Estimates from a network trained on simulations for real and hypothetical materials (not first-principles results):

[an ML model of a dielectric-dependent hybrid with spin–orbit coupling] interface of β-AlInxGa1−xO3 (x = 0.25) with β-(AlxGa1−x)2O3 (x = 0.75) on β-In0.25Ga1.75O3(010) (remark: this method failed a lab check): electron barrier from the first layer into the second = 0.77 eV
[ML-r²SCAN] GeWO4(1 0 1) surface [C2/m]: surface energy = 1.07 J/m2
[ML-r²SCAN] Sc5Ti17Sn14N15 [P3]: bulk modulus = 110 GPa
[ML-r²SCAN, quasi-harmonic to first order] Zr3Sc2Ru6 [Pmmn]: mean linear thermal expansion at 300 K by r2SCAN = 7.4 10⁻⁶/K
[ML-r²SCAN] amorphous In46Ti45Si9 oxide (remark: a learned potential made the glass): static dielectric constant = 19.4
[ML-r²SCAN] Cu3NbTe2O2 [C2/c]: static dielectric constant = 11.8
[ML-r²SCAN] PrRuC2 [Cmcm]: shear modulus = 82 GPa
[ML-r²SCAN] La2MgO2Se2(1 1 2) surface [P-4m2]: ionization potential = 4.75 eV
[ML-r²SCAN+rVV10] bilayer In2S5 (remark: this method failed a lab check): work of separation = 0.380 J/m²
[ML-r²SCAN] ordered Na0.5Li1.5BeF4 [Ima2]: formation energy = -3.32 eV/atom
[ML-r²SCAN] Hf3O [R-3c]: resistivity at 300 K = 44.2 μΩ cm
[ML-r²SCAN] ThRh4Zn3 [R-3m]: shear modulus = 48.4 GPa
[ML-r²SCAN with HSE06 band edges] BaCa4Au2O8 [I4/mmm], interstitial O (O_i), optimal growth conditions for forming the defect (remark: further charges may be stable): formation energy with Fermi level in mid gap = 1.35 eV
[ML-r²SCAN and r²SCAN+rVV10] Mg2Si4Hg3C4O5 [P-3m1]: static dielectric constant = 11.7
[ML-r²SCAN+rVV10] amorphous Ta31La28Si28Au13 oxide (remark: a learned potential made the glass): density = 6.19 g/cm³
[ML-r²SCAN with HSE06's shift] non-crystalline Si0.51Ba0.49O0.868N0.428 (remark: a learned potential made the glass; this method failed a lab check): predicted Tauc gap = 3.94 eV
[ML-r²SCAN] non-crystalline Ge31Sb33Se36 (at.%) (remark: a learned potential made the glass): static dielectric constant = 27.5
[ML-r²SCAN+U] BaCo2(PO4)2 [P21/c]: hole mass = 21.4 m_e
[ML-r²SCAN] ScMnSi [P-62m]: plasma frequency = 1.87 eV
[ML-r²SCAN+rVV10] amorphous Si87Sr13 oxynitride with 6% N (remark: a learned potential made the glass): density = 2.63 g/cm³
[ML-r²SCAN] La(NH3)(BH4)2(0 0 1) surface [Pnma], from the bulk band edges: ionization potential = 6.79 eV
[ML-r²SCAN] LaPtGe2 [Cmcm], neutral vacant La site (Va_La), La-rich conditions: formation energy = 4.59 eV
[ML-HSE] MgPtAu4Sc2O8 [C2/m]: predicted band gap = 1.91 eV
[ML-r²SCAN+rVV10 with HSE06 band edges] RuTe2(110) (Pa-3) with a SrBi2O4(100) (C2/m) overlayer: valence offset (film less substrate) = -0.94 eV